Estimates from a network trained on simulations for real and hypothetical materials (not simulated directly)

PtTa2Rh2 (space group P4/mbm) | ML-r2SCAN | least unscreened plasma energy over polarisations 3.2 eV
Ca (111) on Ta-ended Ta2N (0001) | ML-r2SCAN+rVV10 (remark: this method failed a lab check) | contact angle 0 degrees